Estimates, from a fitted model

Columns: ML-estimated band gap E_g [eV]; ML-estimated dielectric constant
Ag₂GaHoSe₄ [I-4, #82], 1.72, 12
Sc₂BiNdO₆ [Pnma, #62], 3.19, 36
Co₂RbF₃, 2.87, 6.5
Cd₁₂Ge₁₇B₇.₄Fe₀.₆O₅₈, 3.92, 10
Pr(LiS)3, 3.11, 14
H₁.₂F₀.₈, 11.82, 4.1
Rb2Te3Se4, 1.33, 17
Cs₂MnTe₅Bi₂, 0.53, 29
Ca₀.₂₅Sr₀.₇₅MnO₃, 1.78, 41
Be₀.₀₃Ga₀.₉₇Te₀.₀₃Sb₀.₉₇, 0.74, 16
Fe₀.₉₀₅₃Mn₀.₀₃₇₇O [Fm-3m, #225], 1.38, 21
GdGa₃S₆, 2.80, 13
Mg₃Sb₆PbO₂₀, 3.42, 12
K1.9Rb0.1NaSb, 1.03, 11
Na₀.₀₅Cs₀.₉₅Pd, 1.60, 11
Cu₃Bi₂RbS₅, 1.02, 26